# A fitted model's guesses for possibly hypothetical materials

Crystal; Space group; Method; Magnetization [T]
LaFe5(PO4)6; P-1; ML-r²SCAN+U; 0.012